Surrogate-model predictions

Calculations on Pm-3m SrMg(111) on I41/amd HfSiO4(100) with ML-predicted r²SCAN+rVV10 (remark: this method failed a lab check: work of separation) yield a work of separation of 1.04 J/m².
Calculations on SrAg5(10-10)/NdTe(100) with ML-predicted r²SCAN+rVV10 yield a work of separation of 1.1 J/m².
Calculations on InS(010)/Ag2GeS3(100) with ML-predicted r²SCAN+rVV10 yield a work of separation of 0.27 J/m².
With ML-predicted r²SCAN+rVV10, we obtain for In(101)/FeNi3(111) a work of separation of 2.54 J/m².
Calculations on MoP(10-11)/Ta2Si(112) with ML-predicted r²SCAN+rVV10 yield a work of separation of 4.41 J/m².
Calculations on P-6m2 MoC(11-20) on Pm-3m LuPd(100) with ML-predicted r²SCAN+rVV10 yield a work of separation of 3.6 J/m².
With ML-predicted r²SCAN+rVV10, we obtain for BaNb4O6(100)/AgGaSe2(110) (remark: this method failed a lab check: work of separation) a work of separation of 1.52 J/m².
With ML-predicted r²SCAN+rVV10, we obtain for WB2(10-12)/MgO(100) (remark: this method failed a lab check: work of separation) a work of separation of 1.51 J/m².